## Ge$_7$Sn–a-Ga$_{0.9}$Ta$_{0.1}$O$_{1.6}$ interface
ML-r²SCAN with hybrid band edges results
remark: a learned potential made the glass; this method failed a lab check
CBO (Ga$_{0.9}$Ta$_{0.1}$O$_{1.6}$ relative to Ge$_7$Sn): 1.1 eV

## As$_{14}$Ge$_4$Te$_{82}$ glass
ML-r²SCAN+rVV10 results
remark: a learned potential made the glass
density: 5.6 g cm⁻³

## Ni$_2$Al$_2$Ge (0001) (P3m1)
ML-RPBE results
RPBE ΔE$_{ads}$(*H): -0.2 eV

## Ni$_7$Zn$_5$O$_{12}$ (P4/mmm)
ML-r²SCAN results
r2SCAN high-frequency relative permittivity: 5.5

## Cr$_2$CuCoPt$_2$Ga$_2$ (P$\bar{4}$m2)
ML-r²SCAN results
bare plasma frequency ω$_{pl}$: 3.6 eV

## Na4FeO4 (P-1), O vacancy
ML-HSE results
remark: further charges may be stable
(0/+) CTL above the VBM: 1.5 eV

## V5LiGe2 (P-4m2)
ML-r²SCAN results
formation energy per atom: -0.3 eV atom⁻¹

## Ir2P (Pnma), (112) surface
ML-r²SCAN results
work function: 5.1 eV

## Yb2Si2O7 (Fd-3m)
ML-r²SCAN results
remark: without LO-TO splitting
highest Γ-point phonon frequency: 827 1/cm

## Tl$_2$HgSiS$_4$ (101) (I$\bar{4}$2m)
ML-r²SCAN+rVV10 results
valence band maximum below the vacuum level: 5.1 eV

## AlGaN$_2$(10$\bar{1}$0) covered by ZrGa
ML-r²SCAN with HSE06 band edges results
remark: this method failed a lab check
n-type Schottky barrier: 1.7 eV

## GaAs–a-Ca$_{0.9}$Ge$_{0.1}$O$_{1.1}$ interface
ML-r²SCAN with hybrid band edges results
remark: a learned potential made the glass; this method failed a lab check
CBO (Ca$_{0.9}$Ge$_{0.1}$O$_{1.1}$ relative to GaAs): 1.4 eV